Surrogate-model predictions (not first-principles results):

Formula & Space group & System & Functional & Remark & Result \\
\hline
amorphous SiO$_2$/HfO$_2$ gate stack with BO_x dipole layer & - & - & ML-r2SCAN & a learned potential made the glass; this method failed a lab check; the HfO2 is largely crystalline & threshold shift -0.140 V \\
WV$_{15}$C$_8$ & Cm, #8 & W/V site exchange, charge: 0 & ML-r2SCAN & - & energy to exchange two nearby atoms -0.10 eV \\
(1 0 0) CuO$_2$ surface & P2$_1$/c, #14 & - & ML-r2SCAN+U+rVV10 & - & ionization potential 5.88 eV \\
Si$_{0.03125}$Ge$_{0.96875}$/Hg$_{0.3125}$Zn$_{0.6875}$Se heterojunction on a (001) Si substrate & - & - & ML-HSE06 + SOC & this method failed a lab check & hole barrier from the first layer into the second 0.99 eV \\